Estimates from a network trained on simulations for possibly hypothetical materials:

ML-r2SCAN+rVV10 with HSE06 band edges run on cubic PdCu3(100)/cubic BaO(100) (remark: this method failed a lab check) finished: n-type SBH = 1.05 eV
ML-r2SCAN+rVV10 run on PN2O3F3(001) surface [Amm2] finished: VBM depth below vacuum = 8.75 eV